Surrogate-model predictions

We ran ML-predicted r2SCAN+rVV10 on rhombohedral BaNiF6(10-10) on a triclinic Ca2V2O7(101) substrate and found that its W_sep is 0.81 J m⁻². We ran ML-predicted r2SCAN+rVV10 on cubic TaN(100) on a rhombohedral Ba3As2O8(01-12) substrate (remark: this method failed a lab check: work of separation) and found that its W_sep is 1.17 J m⁻². We ran ML-predicted r2SCAN+rVV10 on the V-terminated SrVO3(001) (cubic perovskite type)/Pd(001) interface (remark: this method has passed no lab check, and failed one on pairs that react) and found that its W_sep is 1.69 J m⁻². We ran ML-predicted r2SCAN+rVV10 on cubic BP(110) on an orthorhombic LaGaO3(100) substrate and found that its W_sep is 2 J m⁻². When fcc Th(111) on a monoclinic ZnSiO3(100) substrate is calculated with ML-predicted r2SCAN+rVV10 (remark: this method failed a lab check: work of separation), the W_sep is 2.43 J m⁻². We ran ML-predicted r2SCAN+rVV10 on CsCl-type LiTl(111) on a monoclinic Pt3Si(11-1) substrate and found that its W_sep is 2.34 J m⁻². We ran ML-predicted r2SCAN+rVV10 on cubic Ir(110) on a trigonal Tm2O2S(0001) substrate (remark: this method failed a lab check: work of separation) and found that its W_sep is 2.06 J m⁻². We ran ML-predicted r2SCAN+rVV10 on P4/mmm NbRu(110) on Pm-3n Mo3Si(111) and found that its W_sep is 4.9 J m⁻². When cubic NaBr(100) on a monoclinic GaTe(20-1) substrate is calculated with ML-predicted r2SCAN+rVV10, the W_sep is 0.15 J m⁻². We ran ML-predicted r2SCAN+rVV10 on β′-TaRu(110) on an orthorhombic AuSn4(001) substrate and found that its W_sep is 2.61 J m⁻². We ran ML-predicted r2SCAN+rVV10 on hexagonal Sc5Si3(10-10) on a cubic MgSe(100) substrate (remark: this method failed a lab check: work of separation) and found that its W_sep is 1.36 J m⁻². We ran ML-predicted r2SCAN+rVV10 on tetragonal AgGaS2(101) on a tetragonal BiOI(001) substrate and found that its W_sep is 0.25 J m⁻². When orthorhombic SrHfO3(001) on a tetragonal Bi2O2Se(103) substrate is calculated with ML-predicted r2SCAN+rVV10, the W_sep is 1.31 J m⁻². When tetragonal SnO(001) on a trigonal SrSb2O6(10-12) substrate is calculated with ML-predicted r2SCAN+rVV10, the W_sep is 0.69 J m⁻². When delafossite PtCoO2(01-12) on a cubic GaP(110) substrate is calculated with ML-predicted r2SCAN+rVV10 (remark: this method failed a lab check: work of separation), the W_sep is 1.19 J m⁻². When hexagonal Hf5Ge3(0001) on a hexagonal La(0001) substrate is calculated with ML-predicted r2SCAN+rVV10, the W_sep is 2.45 J m⁻². We ran ML-predicted r2SCAN+rVV10 on hexagonal Dy(0001) on a hexagonal LiO(10-10) substrate (remark: this method failed a lab check: work of separation) and found that its W_sep is 5.88 J m⁻². We ran ML-predicted r2SCAN+rVV10 on hexagonal Mg(0001) on a fcc Ag(111) substrate and found that its W_sep is 1.81 J m⁻². When the CaO(001) (rock salt type)/Pt(111) interface is calculated with ML-predicted r2SCAN+rVV10 (remark: this method failed a lab check: a work of adhesion's change between two substrates), the W_sep is 1.18 J m⁻². When hexagonal TaB2(10-11) on a C40 TaGe2(0001) substrate is calculated with ML-predicted r2SCAN+rVV10, the W_sep is 3.06 J m⁻². When orthorhombic NbB(010) on a tetragonal NbAs(101) substrate is calculated with ML-predicted r2SCAN+rVV10, the W_sep is 3.89 J m⁻². When cubic SrTiO3(100) on an orthorhombic SiSe2(010) substrate is calculated with ML-predicted r2SCAN+rVV10, the W_sep is 0.36 J m⁻². When hexagonal Zr(10-10) on an α-V3S(101) substrate is calculated with ML-predicted r2SCAN+rVV10, the W_sep is 3.74 J m⁻². When P63/mmc Hf(10-10) on Im-3m Cs(100) is calculated with ML-predicted r2SCAN+rVV10, the W_sep is 0.84 J m⁻². When fcc Pt(110) on a L21 Co2FeAl(110) substrate is calculated with ML-predicted r2SCAN+rVV10, the W_sep is 4.85 J m⁻². When hexagonal YCu5(11-21) on a cubic ZrMo2(111) substrate is calculated with ML-predicted r2SCAN+rVV10, the W_sep is 3.82 J m⁻². We ran ML-predicted r2SCAN+rVV10 on cubic ScAl3(110) on a rhombohedral BaGeF6(11-20) substrate (remark: this method failed a lab check: work of separation) and found that its W_sep is 0.59 J m⁻². We ran ML-predicted r2SCAN+rVV10 on I4/mmm In(001) on Pm-3m Ca3BiN(110) (remark: this method failed a lab check: work of separation) and found that its W_sep is 1.13 J m⁻². When FeB-type ZrGe(001) on an orthorhombic GeSe(001) substrate is calculated with ML-predicted r2SCAN+rVV10 (remark: this method failed a lab check: work of separation), the W_sep is 1 J m⁻². When C15 ZrW2(100) on a cubic Cu3Au(100) substrate is calculated with ML-predicted r2SCAN+rVV10, the W_sep is 4.45 J m⁻². We ran ML-predicted r2SCAN+rVV10 on P-6m2 WN(10-10) on Fd-3m Ge(110) (remark: this method failed a lab check: work of separation) and found that its W_sep is 1.08 J m⁻². We ran ML-predicted r2SCAN+rVV10 on anti-ThCr2Si2-type Gd2BiO2(001) on a tetragonal Cr5B3(001) substrate and found that its W_sep is 3.75 J m⁻².